Rough figures, taken from calculations and perturbed at random

Task: estimate the approximate r²SCAN result for Pt migration by the interstitial mechanism in SnO (space group P4/nmm) (tetragonal, charge 0).
Answer: migration barrier in the (0 0 1) plane 0.09 eV

Task: estimate the approximate r²SCAN result for H<sub>i</sub> migration in Co (space group P6<sub>3</sub>/mmc) (hcp).
Answer: barrier to long-range migration in three dimensions 0.13 eV

Task: estimate the approximate r²SCAN result for Vac<sub>O</sub>-mediated N<sub>O</sub> diffusion in Al<sub>2</sub>O<sub>3</sub> (space group R-3c) (corundum, q=-1) (remark: At the highest saddle the closed shell isn't the lowest electronic state).
Answer: barrier to long-range migration in three dimensions 5.15 eV

Task: estimate the approximate r²SCAN result for Au migration by the interstitial mechanism in BN (space group F-43m) (zinc-blende, charge +1).
Answer: barrier to long-range migration in three dimensions 3.75 eV